Q: What does ML-r2SCAN+rVV10 give for the VN(100)/monolayer SnSe₂ junction?
A: The energy per unit area to separate the interface into unrelaxed slabs is 0.88 J/m².

Q: What does ML-r2SCAN+rVV10 give for ZnGeAs₂(110) (I4̄2d) grown on PbTiO₃(100) (Pm3̄m) (remark: this method failed a lab check)?
A: The work of separation W_sep is 0.67 J/m².

Task: estimate the ML-DFT-r2SCAN result for La₃Mg deposited on HfO₂, interfacial oxygen 2 nm⁻² (remark: a learned potential made the glass).
Answer: work per unit area to separate the interface without relaxation 3.30 J/m²

Q: What does ML-r2SCAN with HSE06's shift give for amorphous Ge₀.₁₆Sb₀.₁₅Te₀.₅₇Se₀.₁₂ (remark: a learned potential made the glass; this method failed a lab check)?
A: The estimated optical band gap Eg from the Tauc plot is 0.68 eV.

Q: What does ML-r2SCAN+rVV10 with HSE06 band edges give for ScAl₃(111) (Pm3̄m) on Bi₂O₂S(110) (Pnnm) (remark: this method failed a lab check)?
A: The φBn is -0.47 eV.

Task: estimate the ML-DD-RSH-CAM result for a Hᵢ center in cation-ordered rock salt trilithium niobate (remark: further charges may be stable).
Answer: ε(0/-) − Ev 6.04 eV

Task: estimate the ML-DFT-HSE06 result for ScCrB₂O₆ [R3̄, #148].
Answer: high-frequency dielectric constant ε∞ 3.70

Q: What does ML-DFT-r2SCAN give for NbLaGe [P6̄2m, #189]?
A: The shear modulus G is 37.3 GPa.

Q: What does ML-r2SCAN+rVV10 with HSE06 band edges give for the CaTe(100) (Fm3̄m)/BaMg₂P₂(0001) (P3̄m1) heterointerface, coincidence cell 2?
A: The band offset VBM(CaTe) − VBM(BaMg₂P₂) is -0.11 eV.

Q: What does ML-r2SCAN+rVV10 give for the Ta₂Si(112)/Cu(001) interface (remark: this method failed a lab check)?
A: The work of separation W_sep is 3.68 J/m².

Q: What does ML-r2SCAN+rVV10 give for amorphous Hf46Ni34Si20 oxide (remark: a learned potential made the glass)?
A: The E_form is -3.08 eV/atom.

Q: What does ML-r2SCAN+rVV10 give for Bi₂BSe₄ [R3̄m, #166]?
A: The estimated energy band gap is 0.00 eV.

Q: What does ML-r2SCAN with HSE06 band edges give for a film of AuSn on Si(111), with La segregation (remark: this method failed a lab check)?
A: The φBn is 0.49 eV.

Task: estimate the ML-DFT-r2SCAN result for SrLa3Cd4Rh4 [P-31m].
Answer: intrinsic resistivity at 300 K 52 μΩ-cm

Task: estimate the ML-r2SCAN+rVV10 result for the RuAl(110)/monolayer phosphorene junction.
Answer: energy per unit area to separate the interface into unrelaxed slabs 3.83 J/m²

Task: estimate the ML-DFT-r2SCAN result for VBe₂N₃ [Cm, #8].
Answer: estimated energy band gap 1.60 eV

Task: estimate the ML-DFT-r2SCAN result for the (133̄) Sn₃TiHf₂Ca₂O₁₄ surface [Cc, #9].
Answer: E_surf 1.28 J/m²

Q: What does ML-r2SCAN+rVV10 give for RbKVSe2S [Pm]?
A: The static εr is 8.1.

Task: estimate the ML-DFT-r2SCAN result for Y3Au7P2 [R-3m].
Answer: shear modulus G 28.4 GPa

Q: What does ML-r2SCAN+rVV10 with HSE06 band edges give for I4/mmm Tb2O2Te(101) on Pm-3m SrTiO3(110) (remark: 4f levels left out)?
A: The band offset VBM(Tb₂O₂Te) − VBM(SrTiO₃) is 2.70 eV.

Task: estimate the ML-r2SCAN+rVV10 result for amorphous Hf43Ta31Nb26 oxide (remark: a learned potential made the glass).
Answer: E_form -3.25 eV/atom

Task: estimate the ML-DFT-r2SCAN result for the (010) W₂IrSi₆ surface [C222, #21].
Answer: workfunction 4.49 eV

Task: estimate the ML-r2SCAN+D3 result for amorphous Ge₀.₃₇As₀.₂₃Te₀.₃₂Se₀.₀₈ (remark: a learned potential made the glass).
Answer: estimated band gap excluding tail states 1.06 eV

Q: What does ML-r2SCAN+rVV10 with HSE06 band edges give for a S_{Cl} center in trichloroethane [P2₁/c, #14] (remark: further charges may be stable)?
A: The ε(0/-) − Ev is 3.48 eV.

Q: What does ML-r2SCAN with HSE06's shift give for amorphous Si₀.₇₉Ta₀.₁₆B₀.₀₅O₂.₀₆ (remark: a learned potential made the glass; this method failed a lab check)?
A: The estimated optical band gap Eg from the Tauc plot is 5.66 eV.

Task: estimate the ML-DFT-r2SCAN result for the (112) surface of Au2RuTe3 [C2/c].
Answer: E_surf 0.40 J/m²

Q: What does ML-DFT-r2SCAN give for crystalline Be₃CuN₄ deposited on HfO₂ (remark: a learned potential made the glass)?
A: The work per unit area to separate the interface without relaxation is 2.64 J/m².

Q: What does ML-r2SCAN+rVV10 give for I4/m Ti5Te4(110) on Fm-3m TaN(100) (remark: this method failed a lab check)?
A: The work of separation W_sep is 1.11 J/m².

Task: estimate the ML-r2SCAN+rVV10 result for amorphous Si85Sr15 oxynitride with 50% N (remark: a learned potential made the glass).
Answer: tensile modulus 127 GPa

Task: estimate the ML-r2SCAN+rVV10 with HSE06 band edges result for the SrO(110)/TiAl(101) interface.
Answer: φBn 0.72 eV

Q: What does ML-r2SCAN+rVV10 give for monolayer BiOCl on Zr(0001)?
A: The energy per unit area to separate the interface into unrelaxed slabs is 4.88 J/m².

Q: What does ML-DFT-r2SCAN give for Mg₃Ni [Pm3̄m, #221] (remark: without LO-TO splitting)?
A: The highest optical phonon frequency at Γ is 311 1/cm.